Approximate values: calculated results with some random noise added.

For substitutional Se on Si site 2 (1 Ge and 3 Si neighbors) in layer 5 of the a-Ti0.50(Si,Ge)0.50/Si0.5Ge0.5 interface (sample 13), approximate r²SCAN (VASP, unrelaxed, k points: 4) gives the shift of the electron barrier as about -0.80 eV.
When wide sample 6 of the a-Ti0.50(Si,Ge)0.50/Si0.5Ge0.5 interface with the Ge atom at film site 20 replaced by Sb (coordination shell of 7 Ti, 1 Ge and 1 Si) is treated with approximate r²SCAN (VASP, relaxed, spin orbit: False), the shift of the electron barrier is about 0.01 eV.
For S in a void of the film (site 1, with 1 Ti and 5 Si as neighbours) at a contact of amorphous Ti0.50Si0.50 on Si, wide sample 4, approximate HSE06 + SOC gives the shift of the electron barrier as -0.05 eV.
Checked the approximate r²SCAN (VASP, relaxed, spin orbit: False) shift of the electron barrier for Sb_Ge on the film side of the a-Ti0.50(Si,Ge)0.50/Si0.5Ge0.5 contact (sample 21, site 1, neighbors: 3 Ti + 1 Ge + 3 Si) and got -0.1 eV.
Checked the approximate r²SCAN (VASP, relaxed) shift of the electron barrier for the Se-doped a-Ti0.33Si0.67/Si contact (sample 1, dopant on Si site 2 in plane 2, with 4 Si neighbors) and got about -0.08 eV.
Note on an amorphous Ti0.50Si0.50 contact on Si (sample 23) with Sn at void site 1 of the film, next to 4 Ti and 5 Si atoms: shift of the electron barrier with approximate HSE06 (Ansatz, unrelaxed, k points: 2, spin orbit: False) is -0.19 eV.
The shift of the electron barrier for an amorphous Ti0.50(Si,Ge)0.50 contact on Si0.5Ge0.5 (sample 16) with B next to 3 Ti, 2 Ge and 4 Si atoms at void site 2 of the film, according to approximate r²SCAN (VASP, relaxed, k points: 4), is about -0.11 eV.
System: Se for Si in plane 1 (site 1, with 4 Si as neighbours) at a contact of amorphous Ni0.50Si0.50 on Si, sample 3; functional: approximate HSE06 (Ansatz, unrelaxed); shift of the electron barrier: -0.99 eV.
With approximate HSE06 + SOC, the shift of the electron barrier for the sulfur dopant occupying silicon site 4 (surrounded by 4 Si) in atomic plane 5 of wide sample 5 of an amorphous Ti0.50(Si,Ge)0.50 contact to Si0.5Ge0.5 is -0.81 eV.
According to approximate r²SCAN (VASP, relaxed), the shift of the electron barrier for substitutional Sn on Si site 3 (1 Ti and 4 Si neighbors) in layer 2 of the a-Ti0.62Si0.38/Si interface (sample 1) equals -0.14 eV.
Using approximate r²SCAN (VASP, relaxed), we find that the shift of the electron barrier for substitutional C on Si site 10, coordinated by 4 Ti and 3 Si, on the film side of the interface between Si and amorphous Ti0.50Si0.50 (wide sample 10) is about 0.1 eV.
